# ML estimates (not calculations)

Calculations on the In0.5Al0.5As0.875Sb0.125/In0.3125Al0.6875P0.5625Sb0.4375 heterojunction on a (001) In0.8125Al0.1875As substrate with ML-HSE06 with spin–orbit coupling (remark: this method failed a lab check) yield a barrier height for electrons going from In0.5Al0.5As0.875Sb0.125 to In0.3125Al0.6875P0.5625Sb0.4375 of 0.34 eV.
With ML-HSE06 with spin–orbit coupling, we obtain for AlAs0.25P0.75/Zn0.5Cd0.5S0.9375Se0.0625 on Al0.75Ga0.25P(001) (remark: this method failed a lab check) a barrier height for electrons going from AlAs0.25P0.75 to Zn0.5Cd0.5S0.9375Se0.0625 of -0.15 eV.
With ML-HSE06 with spin–orbit coupling, we obtain for the In0.5Ga0.5As0.5625P0.4375/GaAs1−xPx (x = 0.4375) heterojunction on a (001) GaAs substrate (remark: this method failed a lab check) a barrier height for electrons going from In0.5Ga0.5As0.5625P0.4375 to GaAs0.5625P0.4375 of 0.38 eV.
Calculations on the AlxGa1−xP (x = 0.8125)/InxGa1−xP (x = 0.75) heterojunction on a (001) GaP substrate with ML-HSE06 with spin–orbit coupling (remark: this method failed a lab check) yield a barrier height for electrons going from Al0.8125Ga0.1875P to In0.75Ga0.25P of 0.11 eV.
With ML-HSE06 with spin–orbit coupling, we obtain for ZnO/In0.125Ga0.875N on ZnO(10−10) (remark: this method failed a lab check) a barrier height for electrons going from ZnO to In0.125Ga0.875N of -0.01 eV.
Calculations on the InxAl1−xP (x = 0.375)/InxGa1−xAs (x = 0.75) heterojunction on a (001) GaSb substrate with ML-HSE06 with spin–orbit coupling (remark: this method failed a lab check) yield a barrier height for electrons going from In0.375Al0.625P to In0.75Ga0.25As of -0.70 eV.
Calculations on In0.25Ga0.75As0.3125Sb0.6875/In0.0625Al0.9375P0.125Sb0.875 on InAs(001) with ML-HSE06 with spin–orbit coupling (remark: this method failed a lab check) yield a barrier height for electrons going from In0.25Ga0.75As0.3125Sb0.6875 to In0.0625Al0.9375P0.125Sb0.875 of 0.73 eV.
Calculations on the Si1−xGex (x = 0.375)/InxAl1−xAs (x = 0.0625) heterojunction on a (110) Si0.25Ge0.75 substrate with ML-HSE06 with spin–orbit coupling (remark: this method failed a lab check) yield a barrier height for electrons going from Si0.625Ge0.375 to In0.0625Al0.9375As of 0.14 eV.
Calculations on GaAs/Cd0.5Mg0.5S on GaAs(110) with ML-HSE06 with spin–orbit coupling (remark: this method failed a lab check) yield a barrier height for electrons going from GaAs to Cd0.5Mg0.5S of -0.09 eV.
Calculations on the AlxGa1−xN (x = 0.0625)/In0.1875Al0.0625Ga0.75N heterojunction on a (0001) AlN substrate with ML-HSE06 with spin–orbit coupling (remark: this method failed a lab check) yield a barrier height for electrons going from Al0.0625Ga0.9375N to In0.1875Al0.0625Ga0.75N of -0.58 eV.
Calculations on the ZnxMg1−xS (x = 0.25)/Cd0.5Mg0.5S0.9375Te0.0625 heterojunction on a (001) Zn0.5625Cd0.4375Se substrate with ML-HSE06 with spin–orbit coupling (remark: this method failed a lab check) yield a barrier height for electrons going from Zn0.25Mg0.75S to Cd0.5Mg0.5S0.9375Te0.0625 of -0.65 eV.
With ML-HSE06 with spin–orbit coupling, we obtain for the InxGa1−xSb (x = 0.3125)/InxAl1−xSb (x = 0.25) heterojunction on a (110) GaP substrate (remark: this method failed a lab check) a barrier height for electrons going from In0.3125Ga0.6875Sb to In0.25Al0.75Sb of -0.01 eV.
Calculations on the ZnxCd1−xSe (x = 0.3125)/InxAl1−xP (x = 0.875) heterojunction on a (110) InP substrate with ML-HSE06 with spin–orbit coupling (remark: this method failed a lab check) yield a barrier height for electrons going from Zn0.3125Cd0.6875Se to In0.875Al0.125P of 0.29 eV.
Calculations on the GaAs1−xSbx (x = 0.375)/InxGa1−xP (x = 0.875) heterojunction on a (001) GaAs substrate with ML-HSE06 with spin–orbit coupling (remark: this method failed a lab check) yield a barrier height for electrons going from GaAs0.625Sb0.375 to In0.875Ga0.125P of -0.22 eV.
Calculations on the Si0.15625Ge0.78125Sn0.0625/Si0.71875Ge0.1875Sn0.09375 heterojunction on a (110) Si substrate with ML-HSE06 with spin–orbit coupling (remark: this method failed a lab check) yield a barrier height for electrons going from Si0.15625Ge0.78125Sn0.0625 to Si0.71875Ge0.1875Sn0.09375 of -0.12 eV.
With ML-HSE06 with spin–orbit coupling, we obtain for the GaAs1−xSbx (x = 0.25)/In0.3125Al0.6875As0.125P0.875 heterojunction on a (001) GaAs substrate (remark: this method failed a lab check) a barrier height for electrons going from GaAs0.75Sb0.25 to In0.3125Al0.6875As0.125P0.875 of -0.01 eV.
With ML-HSE06 with spin–orbit coupling, we obtain for the GaN/In0.1875Al0.125Ga0.6875N heterojunction on a (10−10) ZnO substrate (remark: this method failed a lab check) a barrier height for electrons going from GaN to In0.1875Al0.125Ga0.6875N of -0.29 eV.
With ML-HSE06 with spin–orbit coupling, we obtain for the In0.1875Al0.6875Ga0.125As/Si0.78125Ge0.1875Sn0.03125 heterojunction on a (001) InP substrate (remark: this method failed a lab check) a barrier height for electrons going from In0.1875Al0.6875Ga0.125As to Si0.78125Ge0.1875Sn0.03125 of -0.74 eV.
With ML-HSE06 with spin–orbit coupling, we obtain for the Al0.0625Ga0.9375As0.5P0.5/GaAs1−xPx (x = 0.25) heterojunction on a (110) GaAs substrate (remark: this method failed a lab check) a barrier height for electrons going from Al0.0625Ga0.9375As0.5P0.5 to GaAs0.75P0.25 of -0.12 eV.
Calculations on the InP/Al0.6875Ga0.3125As0.4375Sb0.5625 heterojunction on a (001) InP substrate with ML-HSE06 with spin–orbit coupling (remark: this method failed a lab check) yield a barrier height for electrons going from InP to Al0.6875Ga0.3125As0.4375Sb0.5625 of 0.74 eV.
With ML-HSE06 with spin–orbit coupling, we obtain for the GaAs/HgxMg1−xS (x = 0.0625) heterojunction on a (001) GaAs substrate (remark: this method failed a lab check) a barrier height for electrons going from GaAs to Hg0.0625Mg0.9375S of 0.19 eV.
Calculations on the In0.3125Ga0.6875As0.25P0.75/InxAl1−xP (x = 0.5) heterojunction on a (001) In0.3125Ga0.6875P substrate with ML-HSE06 with spin–orbit coupling (remark: this method failed a lab check) yield a barrier height for electrons going from In0.3125Ga0.6875As0.25P0.75 to In0.5Al0.5P of -0.09 eV.
Calculations on the InxGa1−xAs (x = 0.5625)/In0.1875Al0.0625Ga0.75As0.5Sb0.5 heterojunction on a (001) InP substrate with ML-HSE06 with spin–orbit coupling (remark: this method failed a lab check) yield a barrier height for electrons going from In0.5625Ga0.4375As to In0.1875Al0.0625Ga0.75As0.5Sb0.5 of 0.47 eV.
With ML-HSE06 with spin–orbit coupling, we obtain for GaSb/In0.625Al0.375As0.875P0.125 on AlAs0.375Sb0.625(001) (remark: this method failed a lab check) a barrier height for electrons going from GaSb to In0.625Al0.375As0.875P0.125 of -0.48 eV.